Rough figures, taken from calculations and perturbed at random.

The value we adopt for the approximate r2SCAN solute-vacancy binding energy (positive if they attract) of diffusion of the Ru_Ag-V_Ag complex in fcc Ag is 0.0 eV.
With the approximate r2SCAN functional, the solute-vacancy binding energy (positive if they attract) for diffusion of the Mg_Nb-V_Nb complex in bcc Nb works out to 0.35 eV.
Next is diffusion of the Si_Mo-V_Mo complex in bcc Mo, where approximate r2SCAN puts the solute-vacancy binding energy (positive if they attract) at about 0.25 eV.
Property: solute-vacancy binding energy (positive if they attract); system: diffusion of the Ge_Au-V_Au complex in fcc Au; approximate r2SCAN value: about 0.19 eV.
The approximate r2SCAN solute-vacancy binding energy (positive if they attract) for diffusion of the Zr_Pt-V_Pt complex in fcc Pt is -0.1 eV.
The approximate r2SCAN functional places the solute-vacancy binding energy (positive if they attract) for diffusion of the Mg_Au-V_Au complex in fcc Au at 0.09 eV.
The short answer is that the approximate r2SCAN solute-vacancy binding energy (positive if they attract) for diffusion of the Ta_Ir-V_Ir complex in fcc Ir is -0.15 eV.
Turning to diffusion of the Re_Cu-V_Cu complex in fcc Cu (remark: The lowest form has the vacancy as far from the guest as the definition allows, so they may repel, and be kept together only by the definition), the approximate r2SCAN solute-vacancy binding energy (positive if they attract) amounts to about 0.07 eV.
Evaluating the solute-vacancy binding energy (positive if they attract) for diffusion of the Sn_Ag-V_Ag complex in fcc Ag with approximate r2SCAN gives about 0.18 eV.
Entry for diffusion of the Nb_Ir-V_Ir complex in fcc Ir: approximate r2SCAN solute-vacancy binding energy (positive if they attract) = about -0.21 eV.
Checked the approximate r2SCAN solute-vacancy binding energy (positive if they attract) for diffusion of the Cu_Ir-V_Ir complex in fcc Ir and got about -0.1 eV.
At the approximate r2SCAN level, the solute-vacancy binding energy (positive if they attract) for diffusion of the Mg_Ru-V_Ru complex in hcp Ru is about 0.3 eV.
The approximate r2SCAN value of the solute-vacancy binding energy (positive if they attract) for diffusion of the Re_W-V_W complex in bcc W (remark: The final single points moved r2SCAN's barrier by +0.27 eV, so it depends on the k-points, or on which electronic state a run finds) is 0.21 eV.
According to approximate r2SCAN, the solute-vacancy binding energy (positive if they attract) for diffusion of the Mg_Pt-V_Pt complex in fcc Pt equals -0.1 eV.
Approximate r2SCAN predicts the solute-vacancy binding energy (positive if they attract) for diffusion of the Pd_Rh-V_Rh complex in fcc Rh to be about 0.15 eV.
Evaluating the solute-vacancy binding energy (positive if they attract) for diffusion of the Mg_Pt-V_Pt complex in fcc Pt with approximate r2SCAN gives about -0.1 eV.
